ML-r2SCAN meta-GGA gives the crystalline Ta3HfN4–Al2O3 interface (remark: a learned potential made the glass; this method failed a lab check) an effective work function (EWF) of 4.72 eV.
ML-r2SCAN meta-GGA predicts that the Mg3Nb–HfSiO4 interface (remark: a learned potential made the glass; this method failed a lab check) has an effective work function (EWF) of 3.68 eV.
ML-r2SCAN meta-GGA predicts that the Cd3Ni–ZrO2 interface (remark: a learned potential made the glass; this method failed a lab check) has an effective work function (EWF) of 3.88 eV.
ML-r2SCAN meta-GGA predicts that the HfMg–SiO2 interface (remark: a learned potential made the glass; this method failed a lab check) has an effective work function (EWF) of 3.35 eV.
ML-r2SCAN meta-GGA gives the largely disordered TlTi–ZrO2 interface, with 7 interfacial O atoms per nm² (remark: a learned potential made the glass; this method failed a lab check) an effective work function (EWF) of 3.90 eV.
ML-r2SCAN meta-GGA gives crystalline Ta3Lu on amorphous HfO2 with 7 O/nm² between them (remark: a learned potential made the glass; this method failed a lab check) an effective work function (EWF) of 3.53 eV.
ML-r2SCAN meta-GGA gives the Be3Cd–Al2O3 interface (remark: a learned potential made the glass; this method failed a lab check) an effective work function (EWF) of 3.63 eV.
ML-r2SCAN meta-GGA predicts that the Zn3Sb–SiO2 interface (remark: a learned potential made the glass; this method failed a lab check) has an effective work function (EWF) of 4.16 eV.
ML-r2SCAN meta-GGA predicts that the crystalline Pt3Hf–Al2O3 interface, with 7 interfacial O atoms per nm² (remark: a learned potential made the glass; this method failed a lab check) has an effective work function (EWF) of 5.66 eV.
ML-r2SCAN meta-GGA gives LaIr on amorphous SiO2 (remark: a learned potential made the glass; this method failed a lab check) an effective work function (EWF) of 3.09 eV.
ML-r2SCAN meta-GGA predicts that the largely disordered Ga–HfO2 interface, with 4.5 interfacial O atoms per nm² (remark: a learned potential made the glass; this method failed a lab check) has an effective work function (EWF) of 4.31 eV.
ML-r2SCAN meta-GGA gives the crystalline Mo3HfC4–HfO2 interface, with 2 interfacial O atoms per nm² (remark: a learned potential made the glass; this method failed a lab check) an effective work function (EWF) of 4.03 eV.
ML-r2SCAN meta-GGA predicts that the crystalline Ta3Ni–Al2O3 interface (remark: a learned potential made the glass; this method failed a lab check) has an effective work function (EWF) of 4.01 eV.
ML-r2SCAN meta-GGA predicts that the CuIr–Al2O3 interface (remark: a learned potential made the glass; this method failed a lab check) has an effective work function (EWF) of 4.44 eV.
ML-r2SCAN meta-GGA gives the LuTa–ZrO2 interface (remark: a learned potential made the glass; this method failed a lab check) an effective work function (EWF) of 3.58 eV.
ML-r2SCAN meta-GGA gives the CdTl–SiO2 interface (remark: a learned potential made the glass; this method failed a lab check) an effective work function (EWF) of 3.75 eV.